Estimated by a model fitted to DFT

monoclinic HfO2 (P21/c), P substituting for O next to Zr on the Hf site; ML-estimated HSE06 (remark: shallow levels aren't counted); transition level for +3/+1 relative to the VBM: 2.38 eV
SiC (F-43m), Sn_C–V_C pair carrying total charge 0, 3C; surrogate r2SCAN; migration energy: 6.33 eV